{"formula": "Th2PN2H", "sg": "Cmcm", "case": "at 300 K", "xc": "ML-r2SCAN", "lattice thermal conductivity κl in the absence of isotopic disorder [W/m·K]": 11}
{"formula": "Ag2CaSiS4", "sg": "P-42m", "xc": "ML-r2SCAN", "average LTC at 300 K excluding isotope scattering, from r2SCAN Boltzmann transport calculations [W/m·K]": 0.7}
{"formula": "Cd8Zn8Sr7BaSb16", "sg": "P-1", "case": "at 300 K", "xc": "ML-r2SCAN+rVV10", "lattice thermal conductivity κl in the absence of isotopic disorder [W/m·K]": 0.7}
{"formula": "HfFe4Ge2O12", "sg": "Pmmn", "xc": "ML-r2SCAN", "average LTC at 300 K excluding isotope scattering, from r2SCAN Boltzmann transport calculations [W/m·K]": 9}
{"formula": "BaCaSi4Te4Se2", "sg": "Aea2", "xc": "ML-r2SCAN", "average LTC at 300 K excluding isotope scattering, from r2SCAN Boltzmann transport calculations [W/m·K]": 0.5}
{"formula": "GeBr2", "sg": "P6_3/mmc", "case": "temperature: 300", "xc": "ML-r2SCAN+D4", "average LTC at 300 K excluding isotope scattering, from r2SCAN Boltzmann transport calculations [W/m·K]": 1.3}
{"formula": "SnZnLa3Rb17Te16", "sg": "Immm", "case": "at 300 K", "xc": "ML-r2SCAN+rVV10", "lattice thermal conductivity κl in the absence of isotopic disorder [W/m·K]": 0.4}
{"formula": "Zn2MgSe3", "sg": "Cc", "xc": "ML-r2SCAN", "average LTC at 300 K excluding isotope scattering, from r2SCAN Boltzmann transport calculations [W/m·K]": 12}